amorphous Zr57Mg23Zn20
functional: ML-r²SCAN
remark: a learned potential made the glass; the modulus is about 15% above a fully relaxed glass's
Young's modulus: 69 GPa

amorphous Ni53H26Ti10W11 at 1.893 g/cm³
functional: ML-r2SCAN+rVV10
remark: a learned potential made the glass
Young's modulus: 128 GPa

a-Te86La14
functional: ML-r2SCAN+rVV10
remark: a learned potential made the glass
Young's modulus: 22.3 GPa

a-Si0.65Zr0.35O0.8N0.8
functional: ML-r2SCAN+rVV10
remark: a learned potential made the glass
Young's modulus: 144 GPa

amorphous Zr37Ti23Hf21Nb19 oxide
functional: ML-r2SCAN+rVV10
remark: a learned potential made the glass
Young's modulus: 125 GPa

amorphous Ge25Si30Sb16Te29
functional: ML-r2SCAN+rVV10
remark: a learned potential made the glass
Young's modulus: 42.3 GPa

a-ZrO2-HfO2-SiO2-Ta2O5 (molar ratio 41.8:32.7:23.5:2)
functional: ML-r2SCAN+rVV10
remark: a learned potential made the glass
Young's modulus: 117 GPa

a-S72Sb18As10
functional: ML-r2SCAN+rVV10
remark: a learned potential made the glass
Young's modulus: 15.7 GPa

a-Zr47H43Ta10 (mass density 2.000 g cm⁻³)
functional: ML-r2SCAN+rVV10
remark: a learned potential made the glass
Young's modulus: 96 GPa

a-TeO2-TiO2 (35 mol% TiO2, balance TeO2)
functional: ML-r2SCAN+rVV10
remark: a learned potential made the glass
Young's modulus: 57 GPa

a-ZrO2-BaO (molar ratio 93:7)
functional: ML-r2SCAN+rVV10
remark: a learned potential made the glass
Young's modulus: 127 GPa

amorphous In67Zn25Sn8 oxide
functional: ML-r2SCAN+rVV10
remark: a learned potential made the glass
Young's modulus: 108 GPa

a-Sn0.83Zn0.17O1.83
functional: ML-r2SCAN+rVV10
remark: a learned potential made the glass
Young's modulus: 125 GPa

a-In2O3-ZnO-SrO (molar ratio 65.3:23.1:11.6)
functional: ML-r2SCAN+rVV10
remark: a learned potential made the glass
Young's modulus: 101 GPa

a-SiO2-MgO (molar ratio 88:12)
functional: ML-r2SCAN+rVV10
remark: a learned potential made the glass
Young's modulus: 71 GPa

a-Al0.5Si0.5O1.07N0.46
functional: ML-r2SCAN+rVV10
remark: a learned potential made the glass
Young's modulus: 152 GPa